1. Li6NBr3 in Ibca, C_N: ML-HSE06 (remark: further charges may be stable) transition level ε(−/0) measured down from the CBM 0.85 eV
2. CaFe2O(InO3)2 in R32: ML-r2SCAN+U and HSE06 highest polar LO phonon frequency 809 cm-1